Surrogate-model predictions

Fd-3m ScNi2(111) covered by Fd-3m NdMg2(111) was studied in ML-predicted r2SCAN+rVV10, where its work of separation W_sep equals 2.9 J/m^2.

Within ML-predicted r2SCAN+rVV10, scheelite-type LiYF4(112) with a Re(0001) overlayer (remark: this method failed a lab check: a work of adhesion's change between two substrates) is found to have a work of separation W_sep of 0.6 J/m^2.

Within ML-predicted r2SCAN+rVV10, P42/mnm TaO2(110) covered by P63/mmc Dy(10-10) is found to have a work of separation W_sep of 3.21 J/m^2.

F-43m ZnS(100) covered by Pm-3m HoHg(110) was studied in ML-predicted r2SCAN+rVV10 (remark: this method failed a lab check: work of separation), where its work of separation W_sep equals 2.02 J/m^2.

Within ML-predicted r2SCAN+rVV10, NiAl(110) on PbWO4(101) (scheelite structure) (remark: this method failed a lab check: a work of adhesion's change between two substrates) is found to have a work of separation W_sep of 0.7 J/m^2.

P4/mmm FePt(101) covered by Pnma IrSi(011) was studied in ML-predicted r2SCAN+rVV10, where its work of separation W_sep equals 3.04 J/m^2.

Cmcm CaAg(001) on I4/mmm TiGa3(112) was studied in ML-predicted r2SCAN+rVV10, where its work of separation W_sep equals 1.76 J/m^2.

P63/mmc InGaO3(10-12) covered by I4/mmm In(001) was studied in ML-predicted r2SCAN+rVV10 (remark: this method failed a lab check: work of separation), where its work of separation W_sep equals 1.2 J/m^2.

C2/m In2Si2O7(110) covered by P42/mnm GeO2(100) was studied in ML-predicted r2SCAN+rVV10, where its work of separation W_sep equals 0.41 J/m^2.

Within ML-predicted r2SCAN+rVV10, Aea2 Si2CN4(100) on P21/m TiS3(001) is found to have a work of separation W_sep of 0.29 J/m^2.

P21/c ZnAs2(010) covered by I4/mmm La2BiO2(103) was studied in ML-predicted r2SCAN+rVV10 (remark: this method failed a lab check: work of separation), where its work of separation W_sep equals 0.76 J/m^2.

P-3m1 Cs2PtC2(10-10) covered by P2/c InTaO4(110) was studied in ML-predicted r2SCAN+rVV10, where its work of separation W_sep equals 0.89 J/m^2.

Fm-3m Yb(100) on Fm-3m TiN(100) was studied in ML-predicted r2SCAN+rVV10, where its work of separation W_sep equals 1.39 J/m^2.

Cmce Bi2TeO6(010) covered by Pm-3m HoTl(100) was studied in ML-predicted r2SCAN+rVV10 (remark: this method failed a lab check: work of separation), where its work of separation W_sep equals 5.27 J/m^2.

Within ML-predicted r2SCAN+rVV10, R-3 CaSnO3(10-14) covered by P63/mcm Hf5Ge3(10-10) (remark: this method failed a lab check: work of separation) is found to have a work of separation W_sep of 3.17 J/m^2.

P63/mmc Tb(10-10) covered by Fd-3m LaRu2(100) was studied in ML-predicted r2SCAN+rVV10, where its work of separation W_sep equals 3.62 J/m^2.

P63/mmc Er(10-10) on Pm-3m VIr3(111) was studied in ML-predicted r2SCAN+rVV10, where its work of separation W_sep equals 4.25 J/m^2.

Within ML-predicted r2SCAN+rVV10, Pm-3m NdZn(110) covered by Fm-3m LaMg3(111) is found to have a work of separation W_sep of 1.81 J/m^2.

Pm-3m ScPt3(111) on P-3m1 MgO2H2(0001) was studied in ML-predicted r2SCAN+rVV10 (remark: this method failed a lab check: work of separation), where its work of separation W_sep equals 0.99 J/m^2.

Pnnm CrB4(100) covered by Pbcn W2C(010) was studied in ML-predicted r2SCAN+rVV10, where its work of separation W_sep equals 5.45 J/m^2.

P63/mmc Tb(10-10) covered by P63/mmc Ta2AlC(0001) was studied in ML-predicted r2SCAN+rVV10, where its work of separation W_sep equals 3.36 J/m^2.

aluminium diboride-type MgB2(10−11) with a Re(0001) overlayer was studied in ML-predicted r2SCAN+rVV10 (remark: this method has passed no lab check, and failed one on pairs that react), where its work of separation W_sep equals 4.13 J/m^2.

Within ML-predicted r2SCAN+rVV10, P6/mmm LaZn5(10-10) on Pbam Pb3O4(100) (remark: this method failed a lab check: work of separation) is found to have a work of separation W_sep of 3.43 J/m^2.

Fm-3m Al(100) on I-4 Cu2ZnGeTe4(100) was studied in ML-predicted r2SCAN+rVV10 (remark: this method failed a lab check: work of separation), where its work of separation W_sep equals 0.95 J/m^2.

C2/m NbTe2(10-1) on R-3m Ti5Al2C3(0001) was studied in ML-predicted r2SCAN+rVV10, where its work of separation W_sep equals 2.21 J/m^2.

Within ML-predicted r2SCAN+rVV10, P21/m ZrTe3(001) on R-3m CuAlO2(01-12) (remark: this method failed a lab check: work of separation) is found to have a work of separation W_sep of 0.43 J/m^2.

Within ML-predicted r2SCAN+rVV10, P63/mmc BN(0001) covered by Im-3m Ta(100) (remark: this method failed a lab check: work of separation) is found to have a work of separation W_sep of 0.77 J/m^2.

Pnma NdBO3(101) covered by Pbcn Mo2C(010) was studied in ML-predicted r2SCAN+rVV10 (remark: this method failed a lab check: work of separation), where its work of separation W_sep equals 1.68 J/m^2.

Cmcm ScSi(001) on Cmcm LaRh(010) was studied in ML-predicted r2SCAN+rVV10, where its work of separation W_sep equals 1.94 J/m^2.

Within ML-predicted r2SCAN+rVV10, tugarinovite-type MoO2(−101) with a Pt3Sn(111) overlayer (remark: this method has passed no lab check, and failed one on pairs that react) is found to have a work of separation W_sep of 1.21 J/m^2.

Within ML-predicted r2SCAN+rVV10, anti-rutile-type Ti2N(110) with a Ba(110) overlayer (remark: this method has passed no lab check, and failed one on pairs that react) is found to have a work of separation W_sep of 1.69 J/m^2.

Pnma Ir2Si(010) covered by Imm2 Cu2SnTe3(010) was studied in ML-predicted r2SCAN+rVV10, where its work of separation W_sep equals 1.8 J/m^2.